Estimates, from a fitted model

For each compound: ML-estimated lattice thermal conductivity [W/(m K)]; ML-estimated Debye temperature [K]
Cu0.01Bi2Te2.76S0.24: 0.76, 159
Ce2Cu9P7Rh3: 2.58, 321
cubic Ta0.8019Nb0.0081CoSb (#216): 3.00, 329
Pr3TmCd3AsPt4: 1.72, 203
MoCoAs0.02P1.98: 16.0, 545
Y6CoGa2: 2.26, 268
CdSiSb2: 4.26, 223
As2TeS: 0.72, 182